# Predictions of a model fitted to DFT for real and hypothetical materials (not simulated directly)

Formula	Symmetry	System	Theory	Result
Ca3Mg7Ag4	C2/m	(112) surface	ML-r2SCAN	adsorption energy of CO by r2SCAN -0.88 eV
CoPb intermetallic	P6/mmm	(11-21) facet	ML-RPBE	adsorption energy of OH by RPBE -0.18 eV
Mg4PdGa intermetallic	C2/c	(20-1) facet	ML-BEEF-vdW, on RPBE's structures	adsorption energy of H by BEEF-vdW -0.14 eV
CuPt3Ge4 (copper platinum germanide)	P21/m	(012) facet	ML-r2SCAN	adsorption energy of H by r2SCAN -0.32 eV
O	Im-3m	(110) facet	ML-RPBE	adsorption energy of C by RPBE 4.12 eV
Zr2Mn12Ge8Ru11	R3m	(10-14) surface	ML-r2SCAN	adsorption energy of H2O by r2SCAN -0.86 eV
MgAg7Zn5 intermetallic	Imm2	(010) facet	ML-RPBE	adsorption energy of S by RPBE -1.09 eV
Fe4Ga3Si	P4/mmm	(104) surface	ML-RPBE	adsorption energy of H by RPBE -0.31 eV
S4Si3	R-3m	(0001) facet	an ML model of the study of adsorption in HSE06 (starting from r2SCAN's structures)	adsorption energy of CO by HSE06 -0.03 eV
Sr2IrO4	I4/mmm	(105) surface	ML-RPBE	adsorption energy of HCOO by RPBE -1.82 eV
LiNiGe (lithium nickel germanide)	P63/mmc	(0001) facet	an ML model of the study of adsorption in HSE06 (starting from r2SCAN's structures)	adsorption energy of O by HSE06 0.02 eV
O2P3Pd6	P-62m	(30-32) facet	an ML model of the study of adsorption in HSE06 (starting from r2SCAN's structures)	adsorption energy of O by HSE06 0.76 eV
ScNb2N3 (scandium niobium nitride)	P-3m1	(11-20) facet	ML-BEEF-vdW, on RPBE's structures	adsorption energy of CH3 by BEEF-vdW 0.29 eV
Co4Sn3Si (cobalt tin silicide)	Im-3m	(100) facet	ML-r2SCAN	adsorption energy of H by r2SCAN -0.29 eV
Hf3TeS5	P3m1	(0001) surface	an ML model of the study of adsorption in HSE06 (starting from r2SCAN's structures)	adsorption energy of C by HSE06 4.59 eV
Cl2FGaO3S	P1	(210) facet	an ML model of the study of adsorption in HSE06 (starting from r2SCAN+rVV10's structures)	adsorption energy of CO by HSE06 -0.33 eV
Mn3Rh	P63/mmc	(0001) surface	ML-RPBE	adsorption energy of OH by RPBE -0.80 eV
Gd2Sn2O7 (gadolinium tin oxide)	Fd-3m	(110) facet	ML-r2SCAN	adsorption energy of OH by r2SCAN -0.57 eV
Co2NiAl3 intermetallic	P63/mmc	(10-10) facet	ML-RPBE	adsorption energy of H by RPBE -0.44 eV
La3Mo15Se19 (lanthanum molybdenum selenide)	P21/m	(100) facet	ML-r2SCAN	adsorption energy of H by r2SCAN 0.04 eV
Sr3MgPt8 intermetallic	R3m	(11-20) facet	ML-RPBE	adsorption energy of OH by RPBE -1.02 eV
CoRhPd intermetallic	I4mm	(101) facet	ML-RPBE	adsorption energy of H by RPBE -0.35 eV
Cu4ZnS4	I-42m	(110) surface	ML-RPBE	adsorption energy of H by RPBE -0.31 eV
HfMoSbSr	I4/mmm	(100) facet	ML-r2SCAN	adsorption energy of CO by r2SCAN -2.59 eV
Li6ZnNi7Sn16 intermetallic	P-1	(115) facet	ML-r2SCAN	adsorption energy of H2O by r2SCAN -0.72 eV
Zr3Sn intermetallic	Pm-3m	(110) facet	ML-r2SCAN	adsorption energy of H by r2SCAN -1.12 eV
TiV2S2 (titanium vanadium sulfide)	Immm	(103) facet	ML-RPBE	adsorption energy of O by RPBE -1.40 eV
HfSnO4 (hafnium tin oxide)	I41/amd	(100) facet	an ML model of the study of adsorption in HSE06+D4 (starting from r2SCAN's structures)	adsorption energy of OH by HSE06+D4 1.82 eV
Mn9Ir10Ru5 intermetallic	Pmmn	(001) facet	ML-r2SCAN	adsorption energy of F by r2SCAN -0.50 eV
Pb2Ni3Si (lead nickel silicide)	I-4c2	(112) facet	an ML model of the study of adsorption in HSE06 (starting from r2SCAN's structures)	adsorption energy of H by HSE06 -0.57 eV
Cd2BeO3 (cadmium beryllium oxide)	Cmc21	(110) facet	an ML model of the study of adsorption in HSE06+D4 (starting from r2SCAN's structures)	adsorption energy of NH3 by HSE06+D4 -1.23 eV
HfNi3Mn2 intermetallic	P63/mmc	(0001) facet	ML-r2SCAN	adsorption energy of H by r2SCAN -0.77 eV